Surrogate-model predictions (not simulated directly)

[ML-r2SCAN with HSE06's shift] amorphous Zn92Te8 oxide (remark: a learned potential made the glass; this method failed a lab check): predicted Tauc band gap = 2.3 eV
[ML-r2SCAN+rVV10 with HSE06 band edges] P63/mmc Ho(0001) on R-3m CdCl2(0001) (remark: this method failed a lab check; 4f levels left out): n-type barrier height = 0.5 eV
[ML-r2SCAN] ScKSe2 (R-3m), (10-14)-oriented surface: ionization potential = 4.8 eV
[ML-r2SCAN] Mn (manganese) (P4132), dilute Ta impurity: E_sol relative to the pure solute element = 0.1 eV
[an ML model of the study of adsorption in HSE06+D4 (starting from r2SCAN's structures)] Nb2Au (I4/mmm), (112) surface: ΔE_ads of S (HSE06-D4) = -3.4 eV
[ML-r2SCAN+U] BaRh2(SeO3)4 (P-1): CBM effective mass = 2.1 m0
[ML-r2SCAN+U] Bi3SeO6 (P-4) (remark: without LO-TO splitting): highest phonon wavenumber at q = 0 (without LO–TO splitting) = 700 cm⁻¹
[ML-r2SCAN] AgGaInKTe2S2 (C2), temperature: 300: directionally averaged lattice thermal conductivity κl at 300 K for a monoisotopic composition (Peierls–Boltzmann equation, r2SCAN) = 0.5 W/(m K)
[ML-r2SCAN] Mg8Au2Ga (C2/m): predicted Eg = 0.0 eV
[ML-r2SCAN with HSE06 band edges] rhodium/SiGe(100) contact (remark: this method failed a lab check): n-type barrier height = 0.8 eV
[ML-r2SCAN+D3] Si6As6Se88 glass (at.%) (remark: a learned potential made the glass): ΔEf = 0.0 eV atom⁻¹
[ML-r2SCAN] MoNb3S6 (P6322): heat of formation = -1.2 eV atom⁻¹